{"formula": "GaN(0001) contacted by ZrAs", "xc": "ML-r2SCAN with HSE06 band edges", "remark": "this method failed a lab check", "electron barrier [eV]": 0.84}
{"formula": "a-(SiO2)0.925(Al2O3)0.075", "xc": "ML-DFT-HSE06", "remark": "a learned potential made the glass", "estimated gap with tail states [eV]": 6.20}
{"formula": "Ni11V2O16", "sg": "Cm", "case": "neutral Va(O), O-rich regime", "xc": "ML-DFT-r2SCAN", "formation energy [eV]": 3.34}
{"formula": "C23H28NO3P(0 1 -1) surface", "sg": "P1", "case": "from the bulk band edges", "xc": "ML-DFT-HSE06", "ionization potential [eV]": 5.87}
{"formula": "Si(001) contacted by Nb3Os, with P segregated at the interface", "xc": "ML-r2SCAN with HSE06 band edges", "remark": "this method failed a lab check", "electron barrier [eV]": 0.37}
{"formula": "AuIn3Si2", "sg": "R-3m", "xc": "ML-r2SCAN, quasi-harmonic to first order", "mean linear thermal expansion at 300 K by r2SCAN [10⁻⁶/K]": 14.3}
{"formula": "CdIn3Sn2", "sg": "P4/mmm", "xc": "ML-DFT-r2SCAN", "formation energy [eV per atom]": 0.10}
{"formula": "La4Rh2PdCu", "sg": "P4mm", "xc": "ML-DFT-r2SCAN", "estimated band gap [eV]": 0.00}
{"formula": "a-(SiO2)0.67(GeO2)0.33", "xc": "ML-DFT-r2SCAN", "remark": "a learned potential made the glass", "static dielectric constant": 4.31}
{"formula": "Cu4Co3AlO8", "sg": "P2/m", "xc": "ML-DFT-HSE06", "estimated band gap [eV]": 2.63}
{"formula": "TlIrSe", "sg": "P21", "xc": "ML-DFT-HSE06", "estimated band gap [eV]": 0.11}
{"formula": "Ir", "sg": "Fm-3m", "case": "dilute-limit V incorporation", "xc": "ML-DFT-r2SCAN", "heat of solution from its element [eV]": -2.01}
{"formula": "Ga0.5Al0.5As/Ga0.625In0.375As interface grown on In0.3125Al0.6875As(001)", "xc": "ML-HSE06 + SOC", "remark": "this method failed a lab check", "electron barrier from the first layer into the second [eV]": -0.72}
{"formula": "AgZnGaS3", "sg": "C2/c", "case": "300 K", "xc": "ML-r2SCAN+rVV10", "isotopically pure lattice thermal conductivity [W/(m K)]": 1.83}
{"formula": "LiSm2AuO6", "sg": "P21/c", "xc": "ML-DFT-HSE06", "electronic permittivity": 4.76}
{"formula": "Hf72Sb28 metallic glass", "xc": "ML-r2SCAN+rVV10", "remark": "a learned potential made the glass", "Young's modulus [GPa]": 101}